Surrogate-model predictions

surrogate DFT-HSE06 gives a vanadium interstitial neighboring substitutional vanadium on the Si site in 4H-SiC (remark: shallow levels aren't counted) a transition level above valence band (+1/0) of 1.74 eV.